Surrogate-model predictions

Crystal & Space group & System & Method & Remark & Result \\
\hline
HfO2 & Pca21 & extra Na atom between lattice sites directly beside the Be_Hf substitutional defect & ML-predicted HSE06 & shallow levels aren't counted & position of the +2/+1 level above the VBM 0.64 eV \\
wurtzite GaN & - & substitutional germanium on the gallium sublattice paired with molybdenum substituting for gallium & estimated HSE06 & shallow levels aren't counted & transition level above valence band (+4/+3) 0.3 eV \\
β-Si3N4 & - & B replacing a Si atom paired with Te substituting for N & estimated HSE06 & shallow levels aren't counted & ε(0/-2) referenced to the valence band edge 5.33 eV \\
Hf0.5Zr0.5O2 in hafnia's polar orthorhombic form, with Hf and Zr in alternate (001) planes & - & fluorine replacing an oxygen atom next to interstitial chromium & ML-predicted HSE06 & shallow levels aren't counted & transition level above valence band (+3/+2) 2.72 eV \\